# ML estimates for possibly hypothetical materials

* C11H11BrO2S in P-1: ML-r²SCAN+rVV10 formation energy per atom -0.1 eV atom⁻¹
* VFeH4 in R-3m: ML-r2SCAN meta-GGA formation energy per atom -0.1 eV atom⁻¹
* LiLaSe2 in R-3m: ML-rev-vdW-DF2 formation energy per atom -1.8 eV atom⁻¹
* Li2In in Cmcm: ML-r²SCAN+rVV10 formation energy per atom -0.3 eV atom⁻¹
* SrCa2Mg3 in P4/mmm: ML-r2SCAN meta-GGA formation energy per atom -0.1 eV atom⁻¹
* SrSc6BiON7 in P4/mmm: ML-r²SCAN+rVV10 formation energy per atom -1.9 eV atom⁻¹
* Mn3Ga6Co8Mo3Ir4 in R-3m: ML-r2SCAN meta-GGA formation energy per atom -0.3 eV atom⁻¹
* AgTa3S6 in Fm-3m: ML-DFT (PBEsol) formation energy per atom -0.9 eV atom⁻¹
* Y2P in Pnma: ML-r2SCAN meta-GGA formation energy per atom -1.2 eV atom⁻¹
* K2Pt3Ge4 in I4/mmm: ML-r²SCAN+rVV10 formation energy per atom -0.4 eV atom⁻¹
* TmBN2 in R-3m: ML-HSE06 hybrid DFT formation energy per atom -1.5 eV atom⁻¹
* MgZr5Sn3 in P63/mcm: ML-r2SCAN meta-GGA formation energy per atom -0.5 eV atom⁻¹